WPt9Al2 (space group P4/mmm), (110) surface / ML-r²SCAN / surface energy: 2.07 J/m²
amorphous Hf47Mg32W21 oxynitride with 21% N / ML-r2SCAN+rVV10 (remark: a learned potential made the glass) / formation energy: -2.76 eV/atom
Sr7LaTi4O12 (space group Cmc21) / ML-r²SCAN / formation energy: -2.96 eV per atom
Tm2CdMg5 (space group P4/mmm), (111) surface / ML-r²SCAN / surface energy: 1.08 J/m²
β-(AlxGa1−x)2O3 (x = 0.125)/β-(InxGa1−x)2O3 (x = 0.25) heterostructure, strained to β-Al1.25In0.5Ga0.25O3 (010) / an ML model of a dielectric-dependent hybrid + SOC (remark: this method failed a lab check) / hole barrier from the first layer into the second: -0.01 eV
ordered Ba0.2Ca0.8Pd (space group P4/mmm) / ML-r²SCAN / formation energy: -0.62 eV per atom
Ca0.5Pb0.5Zr0.5Hf0.5O3/KTaO3 on AgNbO3(001) / an ML model of a dielectric-dependent hybrid + SOC (remark: this method failed a lab check) / electron barrier from the first layer into the second: -1.87 eV
LaAgTe2 (space group P3m1), neutral Te vacancy, tellurium chemical potential at its upper limit / ML-r2SCAN+rVV10 / formation energy: 2.49 eV
IrSnSb (space group F-43m) / ML-r²SCAN / shear modulus: 32.8 GPa
Sr2Au3Sn (space group Cm) / ML-r²SCAN / plasma frequency: 3.25 eV
InS (2L) / ML-r2SCAN+rVV10 (remark: this method failed a lab check) / work of separation: 0.244 J/m²
Fr3RuF8 (space group I-42m) / ML-r2SCAN+U / electron effective mass: 19.8 electron masses